Estimated by a model fitted to DFT

Q: What does estimated r2SCAN+rVV10 give for Ir(111) on Ta-ended Ta2AlC(0001) (211 MAX structure) (remark: this method has passed no lab check, and failed one on pairs that react)?
A: The work of separation is 6.3 J/m².

Task: estimate the estimated r2SCAN+rVV10 result for K2S(111) deposited on SrIn2P2(0001).
Answer: work of separation 0.5 J/m²

Q: What does estimated r2SCAN+rVV10 give for Fm-3m MgO(100) on Fddd Ag2SO4(001)?
A: The work of separation is 0.8 J/m².

Task: estimate the estimated r2SCAN+rVV10 result for Mo(110) deposited on Al-terminated Ti2AlC(0001) (remark: this method has passed no lab check, and failed one on pairs that react).
Answer: work of separation 4.5 J/m²

Q: What does estimated r2SCAN+rVV10 give for Co2FeSi(110) deposited on CaAg(001)?
A: The work of separation is 2.4 J/m².

Task: estimate the estimated r2SCAN+rVV10 result for Sn(110) deposited on BaF2(110) (remark: this method failed a lab check: work of separation).
Answer: work of separation 0.3 J/m²

Task: estimate the estimated r2SCAN+rVV10 result for TmMg(110) deposited on ScGe(010).
Answer: work of separation 1.9 J/m²

Task: estimate the estimated r2SCAN+rVV10 result for Y2BiO2(101) deposited on Ti2GaN(0001).
Answer: work of separation 2.3 J/m²

Task: estimate the estimated r2SCAN+rVV10 result for Fe3Al(110) deposited on SrNb4O6(001).
Answer: work of separation 1.8 J/m²

Task: estimate the estimated r2SCAN+rVV10 result for P63/mmc Ti2InN(0001) on I-42d CuInSe2(101) (remark: this method failed a lab check: work of separation).
Answer: work of separation 3 J/m²

Task: estimate the estimated r2SCAN+rVV10 result for fcc Co(111) deposited on TaB2(10-12).
Answer: work of separation 4.1 J/m²

Q: What does estimated r2SCAN+rVV10 give for Cu6Sn5(001) deposited on YMg(100)?
A: The work of separation is 2.7 J/m².

Task: estimate the estimated r2SCAN+rVV10 result for Nb2Se3(10-1) deposited on SrNbO3(100).
Answer: work of separation 1.3 J/m²

Q: What does estimated r2SCAN+rVV10 give for Os(0001) deposited on CuTe(001)?
A: The work of separation is 1.6 J/m².

Task: estimate the estimated r2SCAN+rVV10 result for β-W(100) deposited on CaCN2(01-12) (remark: this method failed a lab check: work of separation).
Answer: work of separation 1.4 J/m²

Q: What does estimated r2SCAN+rVV10 give for K2SnCl6(100) deposited on InP(110)?
A: The work of separation is 0.3 J/m².

Q: What does estimated r2SCAN+rVV10 give for FeRh(110) deposited on RbAlF4(001) (remark: this method failed a lab check: work of separation)?
A: The work of separation is 0.2 J/m².

Q: What does estimated r2SCAN+rVV10 give for Ga(010) on LaPO4(001) (monazite structure) (remark: this method failed a lab check: a work of adhesion's change between two substrates)?
A: The work of separation is 0.6 J/m².

Task: estimate the estimated r2SCAN+rVV10 result for P63/mmc Mo2GaC(0001) on P-3m1 HfS2(0001) (remark: this method failed a lab check: work of separation).
Answer: work of separation 2 J/m²

Q: What does estimated r2SCAN+rVV10 give for TiC(100) deposited on Tm(0001)?
A: The work of separation is 3.1 J/m².

Task: estimate the estimated r2SCAN+rVV10 result for P63/mmc CuS(0001) on R-3m CsICl2(01-12) (remark: this method failed a lab check: work of separation).
Answer: work of separation 0.5 J/m²

Q: What does estimated r2SCAN+rVV10 give for Ni(111) deposited on C49-type TiSi2(010) (remark: this method has passed no lab check, and failed one on pairs that react)?
A: The work of separation is 4.3 J/m².

Q: What does estimated r2SCAN+rVV10 give for YZn(110) deposited on CoPt(101)?
A: The work of separation is 3.7 J/m².

Q: What does estimated r2SCAN+rVV10 give for Ag(110) deposited on AgCuS(010) (remark: this method failed a lab check: work of separation)?
A: The work of separation is 1.2 J/m².